Estimates from a network trained on simulations for real and hypothetical materials (not calculations):

| formula | symmetry | system | functional | result |
|---|---|---|---|---|
| Rh3PdB2 | Pm | - | ML-r2SCAN | N(EF) 0.62 per eV per atom |
| PuVH6 | P2/m | - | ML-r2SCAN+U+rVV10 | ferromagnetic stabilization energy relative to the lowest competing magnetic order -30 meV per magnetic atom |
| Al2Cu3Rh5O17 | P4/mmm | - | ML-r2SCAN | ε2 at 2 eV excluding the intraband (Drude) term 4.8 |
| K2NaY2(AsO4)3 | I41/acd | Ca on Y's site | ML-r2SCAN, against HSE06's band edges | deepest defect transition level, from the nearer of the VBM and CBM 1.6 eV |